{"formula": "Ba₄Zn₃CdSe₈", "sg": "Imm2, orthorhombic", "xc": "ML-DFT-r2SCAN", "high-frequency dielectric constant ε_∞ (r2SCAN)": 5.9}
{"formula": "Cs₄Ca₃USnS₁₀", "sg": "P1̄, triclinic", "case": "(011) slab", "xc": "ML-DFT-r2SCAN", "E_surf [J/m2]": 0.3}
{"formula": "Fe (110) coating on HfO₂ (001) (baddeleyite structure)", "xc": "ML-r2SCAN+rVV10", "remark": "this method failed a lab check", "work of interfacial separation per unit area [J/m2]": 1.9}
{"formula": "amorphous W78Na22 oxide", "xc": "ML-r2SCAN+rVV10", "remark": "a learned potential made the glass", "mass per unit volume [g/cm³]": 5.3}
{"formula": "SrHfO₃/KNb₀.₅Ta₀.₅O₃ heterojunction, (001) orientation, at the in-plane lattice constant of KTaO₃", "xc": "an ML model of a dielectric-dependent hybrid + spin-orbit coupling", "remark": "this method failed a lab check", "conduction band offset (KTa₀.₅Nb₀.₅O₃ relative to SrHfO₃) [eV]": -2.8}
{"formula": "HgCd₇Te₈", "sg": "F4̄3m, cubic", "case": "interstitial Hg (Hgᵢ) diffusion, ion charge: 2, path: the easiest", "xc": "ML-r2SCAN+rVV10 on a learned potential's paths", "activation energy for migration [eV]": 0.6}
{"formula": "VIrAu", "sg": "F-43m", "xc": "ML-DFT-HSE06", "predicted E_gap [eV]": 0.0}
{"formula": "NaCa2LaS4", "sg": "P2/m", "case": "Cs on La's site, in the growth that favours it most", "xc": "ML-r2SCAN with HSE06 band edges", "remark": "further charges may be stable", "formation energy ΔE_f with the Fermi level at the center of the bandgap [eV]": 1.6}
{"formula": "Y₃Ti₁₄Ni₇N₉", "sg": "I4/mmm, tetragonal", "xc": "ML-DFT-r2SCAN", "direction-averaged coefficient of linear thermal expansion (CLTE) at room temperature [ppm/K]": 8}
{"formula": "NbAl₃ deposited on ZnO (0001)", "xc": "ML-r2SCAN with HSE06 band edges", "remark": "this method failed a lab check", "n-SBH [eV]": -0.6}
{"formula": "YbIn2S4", "sg": "Cccm", "xc": "ML-DFT-r2SCAN", "lattice contribution to the thermal conductivity at room temperature (directional average, single isotope per element, r2SCAN + BTE) [W/mK]": 1.9}
{"formula": "BiSbO₄", "sg": "C2/c, monoclinic", "case": "substitutional N impurity at the O site", "xc": "ML-DFT-HSE06", "remark": "further charges may be stable", "(0/−) thermodynamic transition level above the valence band edge [eV]": 2.1}
{"formula": "Ir (111) coating on KMgF₃ (110) (cubic perovskite type)", "xc": "ML-r2SCAN+rVV10 with HSE06 band edges", "n-SBH [eV]": 4.1}
{"formula": "Nb₂PtPb", "sg": "P4/nmm, tetragonal", "xc": "ML-DFT-r2SCAN", "formation energy per atom [eV/atom]": -0.2}
{"formula": "Pb (111) coating on MgTiO₃ (101̄4) (ilmenite type)", "xc": "ML-r2SCAN+rVV10", "remark": "this method failed a lab check", "work of interfacial separation per unit area [J/m2]": 0.4}
{"formula": "MgAg deposited on AlGaN₂ (0001̄)", "xc": "ML-r2SCAN with HSE06 band edges", "remark": "this method failed a lab check", "n-SBH [eV]": 1.8}
{"formula": "Na6SbAsO6", "sg": "P-1", "xc": "ML-DFT-r2SCAN", "electronic contribution to the dielectric constant": 3.0}
{"formula": "ZrPd₂₀Pt₅Au₄", "sg": "Immm, orthorhombic", "xc": "ML-DFT-r2SCAN", "predicted E_gap [eV]": 0.0}
{"formula": "CoHfP glass (atomic ratio Co:Hf:P = 90:7:3)", "xc": "ML-DFT-r2SCAN", "remark": "a learned potential made the glass", "formation energy per atom [eV/atom]": 0.0}
{"formula": "amorphous SiO2/HfO2 with an oxide layer of 75% V and 25% B", "xc": "ML-DFT-r2SCAN", "remark": "a learned potential made the glass; this method failed a lab check; the HfO2 is largely crystalline", "shift in threshold voltage [V]": -0.21}
{"formula": "Er₂MoO₆", "sg": "P2/c, monoclinic", "xc": "ML-DFT-r2SCAN", "m_h [m_e]": 4}
{"formula": "Pd₂Al", "sg": "Cmmm, orthorhombic", "case": "(151) slab", "xc": "ML-DFT-r2SCAN", "workfunction [eV]": 4.7}
{"formula": "Si–Ta–O–N glass (18.5 at.% Si, 14.5 at.% Ta, 54.2 at.% O and 12.7 at.% N)", "xc": "ML-DFT-HSE06", "remark": "a learned potential made the glass", "predicted band gap including tail states [eV]": 3.6}
{"formula": "K₂PtCl₆", "sg": "Fm3̄m, cubic", "case": "Pt interstitial", "xc": "ML-r2SCAN+rVV10 with HSE06 band edges", "remark": "further charges may be stable", "(0/−) thermodynamic transition level above the valence band edge [eV]": 2.6}
{"formula": "KMoO₂(AsO₄)", "sg": "Pnma, orthorhombic", "xc": "ML-DFT-HSE06", "predicted E_gap [eV]": 4.2}
{"formula": "NaBeInCl₄", "sg": "P2₁/m, monoclinic", "xc": "ML-DFT-r2SCAN", "predicted E_gap [eV]": 4.1}
{"formula": "Co₂MnSi (111) [Fm3̄m] on top of Bi₂Ru₂O₇ (111) [Fd3̄m], coincidence cell 2", "xc": "ML-r2SCAN+rVV10", "remark": "this method failed a lab check", "interface separation energy [J/m2]": 3.3}
{"formula": "GeNi₈", "sg": "I4/mmm, tetragonal", "xc": "ML-r2SCAN+rVV10", "predicted E_gap [eV]": 0.0}
{"formula": "La₆CuGa₅", "sg": "Cmmm, orthorhombic", "xc": "ML-DFT-r2SCAN", "predicted E_gap [eV]": 0.0}
{"formula": "Mo", "case": "dilute P solute", "xc": "ML-DFT-r2SCAN", "enthalpy of solution from the pure element [eV]": 0.0}
{"formula": "PdSc₂O₄", "sg": "P2/c, monoclinic", "xc": "ML-r2SCAN and HSE06", "static dielectric constant": 14}
{"formula": "ZrTiMo₂O₁₀", "sg": "Pnna, orthorhombic", "xc": "ML-DFT-r2SCAN", "predicted E_gap [eV]": 2.9}